BeZnSi2As4 in I-4, As vacancy (V_As) / ML-DD-RSH-CAM (remark: further charges may be stable) / transition level above valence band (0/-1): 0.80 eV
BiSb3O9 in P21/m, Ni on Sb's site / ML-r²SCAN with HSE06 band edges (remark: further charges may be stable) / transition level above valence band (0/-1): 1.08 eV
MnGaS2 in Fddd, Ga antisite on the S site (Ga_S) / ML-r²SCAN with HSE06 band edges (remark: further charges may be stable) / transition level above valence band (0/-1): 1.20 eV
BaCuScS3 in Cmcm, Mg on Sc's site / ML-HSE06 (remark: further charges may be stable) / transition level above valence band (0/-1): 0.01 eV
Ca2AuAs in P21/m, Tm on Au's site / ML-r²SCAN+rVV10 with HSE06 band edges (remark: further charges may be stable; 4f levels left out) / transition level above valence band (0/-1): 0.57 eV
Ca3In4O9 in C2/m, O vacancy (V_O) / ML-DD-RSH-CAM (remark: further charges may be stable) / transition level above valence band (0/-1): 4.77 eV
CaSnTe2 in I41/amd, Sb at the Te position (Sb_Te) / ML-r²SCAN with HSE06 band edges (remark: further charges may be stable) / transition level above valence band (0/-1): 0.00 eV
SrMg3SiN4 in I41/a, Co on Mg's site / ML-HSE06 (remark: further charges may be stable) / transition level above valence band (0/-1): 2.77 eV
Zr2Pd2AlSb in I-42d, Al on Zr's site / ML-r²SCAN with HSE06 band edges (remark: further charges may be stable) / transition level above valence band (0/-1): 0.29 eV
CdSe in F-43m, Li on Cd's site / ML-r²SCAN+rVV10 with HSE06 band edges (remark: further charges may be stable) / transition level above valence band (0/-1): 0.09 eV
BiNbO4 in I41/amd, Br at the O position (Br_O) / ML-HSE06 (remark: further charges may be stable) / transition level above valence band (0/-1): 3.72 eV
ordered PbSe0.5S1.5 in P3m1, Pb vacancy (V_Pb) / ML-HSE06 (remark: further charges may be stable) / transition level above valence band (0/-1): 0.54 eV
Ag3TaTe4 in P-43m, Ta on Ag's site / ML-DD-RSH-CAM (remark: further charges may be stable) / transition level above valence band (0/-1): 1.92 eV
Ta4Co5As5 in I-4, Mn at the As position (Mn_As) / ML-HSE06 (remark: further charges may be stable) / transition level above valence band (0/-1): 0.99 eV
CsHfF5 in Cmce, In at the Hf position (In_Hf) / ML-DD-RSH-CAM (remark: further charges may be stable) / transition level above valence band (0/-1): 4.07 eV
Zn3Se2O in Cc, O vacancy (V_O) / ML-DD-RSH-CAM (remark: further charges may be stable) / transition level above valence band (0/-1): 2.64 eV
VSb2Se4 in C2/m, vanadium vacancy (Vac_V) / ML-r²SCAN+rVV10 with HSE06 band edges (remark: further charges may be stable) / transition level above valence band (0/-1): 0.19 eV
ordered CdSn0.5Ge0.5As2 in I-4, Li at the Cd position (Li_Cd) / ML-r²SCAN+rVV10 with HSE06 band edges (remark: further charges may be stable) / transition level above valence band (0/-1): 0.01 eV
LiTlNpS3 in Cmcm, S vacancy / ML-HSE06 (remark: further charges may be stable) / transition level above valence band (0/-1): 1.89 eV
ordered ZnMo0.5W1.5Se5 in P-4, Se vacancy (V_Se) / ML-DD-RSH-CAM (remark: further charges may be stable) / transition level above valence band (0/-1): 1.13 eV
SiP2O7 in P63/m, Al on Si's site / ML-r²SCAN with HSE06 band edges (remark: further charges may be stable) / transition level above valence band (0/-1): 1.97 eV
CrBrS in P-3m1, Br antisite on the Cr site (Br_Cr) / ML-DD-RSH-CAM (remark: further charges may be stable) / transition level above valence band (0/-1): 1.60 eV
PtC4O4 in Ibam, N at the O position (N_O) / ML-r²SCAN+rVV10 with HSE06 band edges (remark: further charges may be stable) / transition level above valence band (0/-1): 1.07 eV
ordered Cd0.5Zn0.5S in P-4m2, O at the S position (O_S) / ML-r²SCAN with HSE06 band edges (remark: further charges may be stable) / transition level above valence band (0/-1): 2.94 eV